Source of all values: a machine-learned model estimating the named method's output, not calculations or measurements. Some random noise has been added.

The best-site segregation energy for the Fe_i defect placed at the ScRu (relaxed from COD 1523180)-on-Si(001) interface (remark: an idealized interface), according to ML-r2SCAN, is about -2.4 eV.
The ML-r2SCAN result for the work of separation after relaxation of the Ta(110)/AlN(11-20) (wurtzite structure) interface after the addition of 3.1 atoms of C per square nanometre (remark: not checked against measurements) is about 2.04 J/m².
Based on ML-r2SCAN+rVV10, the relaxed work of adhesion for Ag(111) in contact with CaMoO4(112) (scheelite structure) across an interface containing S at an areal density of 12.1 nm^-2 (remark: this method failed a lab check: a work of adhesion's change between two substrates) is estimated at about 0.4 J/m².
ML-HSE06 | the Mn interstitial immediately neighbouring Y substituting for Ge in Ge (Fd-3m) | binding energy (energy released when two neutral defects form a neutral pair) | 1.93 eV
System: the HfN (rock salt)/Si(110) interface with an interstitial Ta atom (remark: an idealized interface); functional: ML-r2SCAN; best-site segregation energy: -1.63 eV.
Within ML-r2SCAN+rVV10, the relaxed work of separation (impurity left on the energetically preferred surface) for a layer of Mo(110) on a substrate of ζ-Fe2N-type Mo2C(101) with 0.58 ML of H sandwiched between them (remark: this method has passed no lab check, and failed one on pairs that react) comes to 3.7 J/m2.
